Learned estimates of DFT results for materials that may not exist (not calculations)

Li3F8 (P21/c) by ML-r²SCAN -> elastic constant C11 56 GPa
Li₃Hf₅AlAu₅ (R3m) by ML-r²SCAN -> elastic constant C11 197 GPa
NiSi(PO₄)₂ (C2/m) by ML-r²SCAN -> elastic constant C11 238 GPa
magnesium ditantalate (Pbcn) by ML-r²SCAN -> elastic constant C11 258 GPa